These calculated values have been blurred a little, so none is exact

Calculations on Sb in interstitial configuration carrying total charge +1 in zinc-blende CdTe with approximate r2SCAN (remark: The search reached its limit of time before it had tried every likely hop, so a lower path is likelier than usual) yield a migration energy (in all three dimensions) of 1.01 eV.
With approximate r2SCAN, we obtain for interstitial Ca diffusion in WSe2 [P63/mmc] (bulk 2H, charge +2) (remark: r2SCAN's barrier changed by -0.26 eV from the smaller supercell to the larger, so it may not be converged in the cell's size) a kinetic barrier to long-range diffusion (within the (0 0 1) plane) of 2.04 eV.
Calculations on Cu migration by the interstitial mechanism in GaSb [F-43m] (zinc-blende, charge +1) with approximate r2SCAN yield a diffusion barrier (in all three dimensions) of 0.07 eV.
With approximate r2SCAN, we obtain for interstitial chromium diffusion in YOF [R-3m] (rhombohedral, charge +3, unpaired electrons: 3) (remark: r2SCAN's barrier changed by +0.56 eV from the smaller supercell to the larger, so it may not be converged in the cell's size; In r2SCAN the search met a form with two or more host atoms on other elements' sites, 2.6 eV under the path's top) a migration barrier (within the (0 0 1) plane) of 3.33 eV.
Calculations on interstitially diffusing Fe, q = 0 in AlN [P63mc] (wurtzite, unpaired electrons: 2) with approximate r2SCAN (remark: 2 of the search's elastic bands or relaxations gave no result, which could hide a lower path) yield a migration energy (within the (0 0 1) plane) of 1.2 eV.
With approximate r2SCAN, we obtain for the Ca_Zn-V_Zn pair carrying total charge -2 in ZnTe (zinc-blende) a hopping barrier for long-range diffusion (in all three dimensions) of 1.39 eV.
Calculations on Ru_int, q = +2 in SiC (3C) with approximate HSE06 yield a long-range migration barrier (in all three dimensions) of 4.04 eV.
Calculations on interstitially diffusing Zr, q = +2 in orthorhombic Si2N2O (unpaired electrons: 2) with approximate r2SCAN yield a migration barrier (along [0 0 1]) of 1.04 eV.
With approximate HSE06, we obtain for Fe migration by the interstitial mechanism in ZnO [P63mc] (wurtzite, charge +2, unpaired electrons: 4) an energy barrier for diffusion (excluding formation) (within the (0 0 1) plane) of 0.41 eV.
With approximate r2SCAN, we obtain for C migration by the vacancy mechanism in GeO2 [P42/mnm] (rutile, on O's site, paired with a vacancy of O, charge 0, unpaired electrons: 2) (remark: In HSE06 the form with 0 unpaired electrons is 0.08 eV lower, and its own barrier is 2.84 eV) an energy barrier for diffusion (excluding formation) (in all three dimensions) of 2.18 eV.
With approximate r2SCAN, we obtain for the +4 state of Si(i) in SnO2 [P42/mnm] (rutile) (remark: In r2SCAN a form with the displaced host atom further from the guest, or the host further rearranged, lies up to 0.2 eV below the lowest compact form) a diffusion barrier (along [0 0 1]) of 0.01 eV.
Calculations on interstitially diffusing Pd with charge 0 in Cu2O [Pn-3m] (cuprite) with approximate HSE06 yield an energy barrier for diffusion (excluding formation) (in all three dimensions) of 0.41 eV.